Surrogate-model predictions

Compound & Symmetry & System & Theory & Result \\
\hline
silicon carbide (SiC) & P6_3mc & diffusion of the Zr(Si)-V(Si) complex, 4H, q=+2 & ML-estimated r2SCAN meta-GGA & migration barrier 5.32 eV \\
hafnium oxide (HfO2) & Pca2_1 & Ni-Ta pair (Ni(i)–Ta(Hf)) & ML-predicted HSE06 hybrid DFT & E_bind (Ta(Hf)^3- + Ni(i)^0 ⇌ (Ta(Hf)–Ni(i))^3-, positive means attraction) 1.1 eV \\